Estimates for ideal, clean interfaces

Ru2B3(10-12) [P63/mmc]/MgPd(100) [Pm-3m]; surrogate r2SCAN+rVV10; ideal work of separation 3.31 J m-2
Cmce BaSiN2(010) on F-43m CuCl(110); surrogate r2SCAN+rVV10; ideal work of separation 0.56 J m-2
Nb5N6(10-10) [P63/mcm]/Rh(100) [Fm-3m]; surrogate r2SCAN+rVV10; ideal work of separation 4.67 J m-2
Cd(0001)/CaF2(110) (fluorite type) interface; surrogate r2SCAN+rVV10 (remark: this method failed a lab check: a work of adhesion's change between two substrates); ideal work of separation 0.39 J m-2